# A fitted model's guesses for possibly hypothetical materials

* orthorhombic PaCaNaS<sub>4</sub> (Imma, No. 74): ML-r2SCAN + spin-orbit coupling band gap E<sub>g</sub> including spin-orbit coupling (r2SCAN) 1.88 eV